Neural-network predictions for materials that may not exist.

orthorhombic Cs2LiAlAs2 in No. 64 was studied in ML-HSE06 hybrid DFT, where its clamped-ion dielectric permittivity ε(∞) equals 6.2.

triclinic ZrAgPPdS4O3 in No. 2 was studied in ML-r2SCAN meta-GGA, where its clamped-ion dielectric permittivity ε(∞) equals 5.6.

BaZr(SbO4)2 in C2/m was studied in ML-HSE06 hybrid DFT, where its clamped-ion dielectric permittivity ε(∞) equals 3.2.

monoclinic NdSe2 in No. 14 was studied in ML-r2SCAN meta-GGA, where its clamped-ion dielectric permittivity ε(∞) equals 13.

triclinic CoP2F12 in No. 2 was studied in ML-r2SCAN+U+rVV10 and HSE06, where its clamped-ion dielectric permittivity ε(∞) equals 2.0.

Within ML-r2SCAN and r2SCAN+rVV10, monoclinic PbBiHfO4Cl in No. 14 is found to have a clamped-ion dielectric permittivity ε(∞) of 5.0.

Within ML-HSE06 hybrid DFT, triclinic Cs16NdIn7Ga8Te32 in No. 1 is found to have a clamped-ion dielectric permittivity ε(∞) of 5.4.

Within ML-HSE06 hybrid DFT, monoclinic Cs3FeI4F in No. 8 is found to have a clamped-ion dielectric permittivity ε(∞) of 3.0.

Within ML-HSE06 hybrid DFT, monoclinic AgNb(PO4)2 in No. 12 is found to have a clamped-ion dielectric permittivity ε(∞) of 3.1.

rhombohedral K3CuF6 in No. 160 was studied in ML-r2SCAN and HSE06, where its clamped-ion dielectric permittivity ε(∞) equals 2.2.

Within ML-HSE06 hybrid DFT, hexagonal LaScO3 in No. 194 is found to have a clamped-ion dielectric permittivity ε(∞) of 4.0.

Within ML-HSE06 hybrid DFT, Y7GeW8O32 in P1 is found to have a clamped-ion dielectric permittivity ε(∞) of 4.7.

Within ML-HSE06, on the structure from r2SCAN+U, rhombohedral Ba2MnTiO6 in No. 146 is found to have a clamped-ion dielectric permittivity ε(∞) of 5.4.

Within ML-HSE06 hybrid DFT, Y3AsO6 in R-3 is found to have a clamped-ion dielectric permittivity ε(∞) of 4.0.

orthorhombic Sr6Sc2Ag3B3S15 in No. 44 was studied in ML-r2SCANh, where its clamped-ion dielectric permittivity ε(∞) equals 5.3.

Within ML-HSE06 hybrid DFT, orthorhombic CaIn2WSe6 in No. 66 is found to have a clamped-ion dielectric permittivity ε(∞) of 7.7.

Within ML-HSE06 hybrid DFT, fergusonite PrNbO4 is found to have a clamped-ion dielectric permittivity ε(∞) of 4.2.

Within ML-HSE06 hybrid DFT, rhombohedral BaLaAsS in No. 160 is found to have a clamped-ion dielectric permittivity ε(∞) of 7.5.

monoclinic La2Sn2O7 in No. 12 was studied in ML-HSE06 hybrid DFT, where its clamped-ion dielectric permittivity ε(∞) equals 3.3.

Within ML-HSE06 hybrid DFT, orthorhombic HfO(C2O4) in No. 52 is found to have a clamped-ion dielectric permittivity ε(∞) of 3.0.

Within ML-HSE06 hybrid DFT, monoclinic Y11Ta5O28 in No. 6 is found to have a clamped-ion dielectric permittivity ε(∞) of 4.3.

K2MnSi3O8 in P1 was studied in ML-HSE06 hybrid DFT, where its clamped-ion dielectric permittivity ε(∞) equals 2.4.

Within ML-HSE06 hybrid DFT, monoclinic K2RbVBiO6 in No. 15 is found to have a clamped-ion dielectric permittivity ε(∞) of 3.3.

monoclinic Zn2AsP9 in No. 14 was studied in ML-r2SCAN meta-GGA, where its high-frequency dielectric constant ε∞ (r2SCAN) equals 11.